All values below are estimates from a machine-learned model of what the named method would give, not calculations or measurements. Some random noise has been added.

The value we adopt for the estimated r2SCAN segregation energy (minimum dopant energy over interface sites minus its energy within the semiconductor) of Al at a site normally held by Ge located at the Ge(111)/Bi boundary (remark: an idealized interface) is about 0.1 eV.
When an interface between Hf5Ge3 and Si(001) containing a single C atom replacing Si (remark: an idealized interface) is treated with estimated r2SCAN, the minimum segregation energy (interface minus semiconductor interior, at the most favourable site) is -1.13 eV.
Estimated minimum segregation energy (interface minus semiconductor interior, at the most favourable site) for Ge occupying one Si site at the buried interface of Mo3Si-covered Si(110) (remark: an idealized interface) (estimated r2SCAN): about -0.1 eV.
System: one As atom in place of a host Ge atom at the interface that Ge(001) forms with ErSi (remark: an idealized interface); functional: estimated r2SCAN; segregation energy per dopant atom: about -1.2 eV.
If you need the dopant segregation energy (positive if the dopant prefers the semiconductor interior to every interface site) for Zn substituting for Si at the interface of TiN on Si(111) (remark: an idealized interface), estimated r2SCAN gives about -2.20 eV.
For an interface between amorphous La0.6Sc0.4O1.5 and SiGe(001) containing interstitial Pd (remark: an idealized interface; a learned potential made the glass), estimated r2SCAN gives the segregation energy (final minus initial energy as the dopant leaves the semiconductor interior for the best interface site) as -0.3 eV.
We consider Pt at an interstitial site where PtGe meets Si(001) (remark: an idealized interface), for which the estimated r2SCAN segregation energy (best interface site versus semiconductor bulk, negative values favour pile-up) is -1.6 eV.
Evaluating the interface segregation energy (referenced to the dopant inside the semiconductor, negative if the best interface site attracts it) for substitutional Al on the Ge site at the interface that Ge(001) forms with Pt3Si (remark: an idealized interface) with estimated r2SCAN gives about -1.0 eV.
When Zn on a host lattice site placed at the Pt3In-on-Si(110) interface (remark: an idealized interface) is treated with estimated r2SCAN, the segregation energy (minimum dopant energy over interface sites minus its energy within the semiconductor) is about -2.2 eV.
The short answer is that the estimated r2SCAN interface segregation energy for substitutional Ga on the Si site at the interface of Zr5Ge3 (Mn5Si3 type) on Si(001) (remark: an idealized interface) is about -0.95 eV.
Estimated r2SCAN best-site segregation energy (interface minus semiconductor interior) for one Si atom in place of a host Ge atom at the interface between YIr2 and Ge(110) (remark: an idealized interface): -0.40 eV.
Estimated r2SCAN bulk-to-interface transfer energy (dopant energy at the best interface site minus that in the semiconductor) for the P_Si substitutional defect at the Si(110) face beneath a layer of Sr (fcc) (remark: an idealized interface): -1.7 eV.
The estimated r2SCAN result for the segregation energy (minimum dopant energy over interface sites minus its energy within the semiconductor) of the amorphous Al2O3/Si3Ge(001) interface with an interstitial C atom (remark: an idealized interface; a learned potential made the glass) is -4.1 eV.
